These calculated values have been blurred a little, so none is exact.

In this work, the VBO (first layer relative to the second layer) for the Cd$_{0.5625}$Zn$_{0.4375}$S/Zn$_{0.5625}$Mg$_{0.4375}$S$_{0.5}$Se$_{0.5}$ interface, coherently strained to (001)-oriented GaAs at the approximate HSE06+SOC level is 0.00 eV.
Note on tetragonal AlInAs$_2$(001) [zincblende (100)] covered by cubic LuS(100) (remark: this method failed a lab check: a barrier's change between two metals on one substrate): Schottky barrier to the conduction band with approximate r²SCAN+rVV10 with HSE06 band edges is 0.36 eV.
Note on the AlP$_{0.125}$As$_{0.875}$/Al$_{0.5625}$Ga$_{0.4375}$As$_{0.875}$P$_{0.125}$ interface, coherently strained to (001)-oriented GaAs: CBO (second layer relative to the first layer) with approximate HSE06+SOC is -0.01 eV.
When the C–F complex (C$_{O}$–F$_{O}$) in monoclinic ZrO$_2$ is treated with approximate r²SCAN, the ΔE relative to the closest pair (lowest found, q = -1, d = 4.04 Å) is about 0.2 eV.
Approximate r²SCAN+rVV10 with HSE06 band edges | HfSeS on WS2 | CBO (top layer relative to the bottom layer) | about -0.71 eV
In the approximate r²SCAN description of Zn in place of Al or Ga at the interface of Al0.5Ga0.5As on GaAs(001) (1.56×10¹⁴ per cm²), the ΔE vs. main interface site (Ga site, GaAs atomic layer 4) is 0.0 eV.
